# Learned estimates of DFT results for known or invented materials

[ML-HSE06 hybrid DFT] RaSbO2F in Cmcm, F vacancy (remark: further charges may be stable): charge-state transition level (+/0) referenced to the VBM = 3.04 eV
[an ML model of a dielectric-dependent hybrid+SOC] NaTa0.5Sb0.5O3/strontium zirconate interface, strained to NdGaO3 (001) (remark: this method failed a lab check): conduction band discontinuity ΔE_c (positive if higher in SrZrO3) = 0.71 eV